Surrogate-model predictions

Within ML-estimated HSE06, N at an interstitial site as a nearest neighbour of Nb on the Sr sublattice in tetragonal SrTiO3 (space group I4/mcm) (remark: shallow levels aren't counted) is found to have a +1/0 thermodynamic level (from VBM) of 2.89 eV.
Within ML-predicted HSE06, one Y atom in place of a host Al atom and an extra Mn atom between lattice sites on neighbouring sites in wurtzite AlN (remark: shallow levels aren't counted) is found to have a transition level above valence band (+2/+1) of 2.05 eV.
The Si-on-N substitution and a single Mn interstitial side by side in β-Si3N4 (space group P63/m) was studied in surrogate HSE06 (remark: shallow levels aren't counted), where its transition level above valence band (+4/+3) equals 0.03 eV.
Within estimated HSE06, one Ga atom in place of a host P atom with S on the P sublattice as its nearest neighbour in ZB InP (remark: shallow levels aren't counted) is found to have a thermodynamic 0/-1 level above the valence band of 0.88 eV.
Te occupying one O site as a nearest neighbour of N at a site normally held by O in hafnon (HfSiO4) was studied in ML-HSE06 (remark: shallow levels aren't counted), where its transition level above valence band (+1/0) equals 3.03 eV.
Within ML-estimated HSE06, the 1NN complex of the Mn interstitial with a single Si vacancy in silicon (remark: shallow levels aren't counted) is found to have a ε(+1/0) − E_V of 0.36 eV.
The Sc_Ga-Cu_i complex in β-Ga2O3 was studied in ML-HSE06 (remark: shallow levels aren't counted), where its position of the +2/+1 level above the VBM equals 1.86 eV.
Interstitial Mn next to interstitial vanadium (V, which isn't a vacancy) in 4H-SiC (space group P63mc) was studied in ML-predicted HSE06 (remark: shallow levels aren't counted), where its triple donor level (+2/+3) above Ev equals 0.54 eV.
Within ML-predicted HSE06, Na on Zr's site next to Zn on Zr's site in monoclinic ZrO2 (remark: shallow levels aren't counted) is found to have a ε(-3/-5) − E_V of 2.38 eV.
Interstitial C next to interstitial K in diamond (C) was studied in ML-predicted HSE06 (remark: shallow levels aren't counted), where its +1/0 level, VBM-referenced equals 2.46 eV.
Within ML-predicted HSE06, Mo on Ce's site next to Si on Ce's site in fluorite CeO2 (remark: shallow levels aren't counted) is found to have a +2/+1 level, VBM-referenced of 2.64 eV.
Substitutional P on the Ga site adjacent to the Ge-on-Ga substitution in hexagonal GaN was studied in estimated HSE06 (remark: shallow levels aren't counted), where its position of the +3/+1 level above the VBM equals 2.41 eV.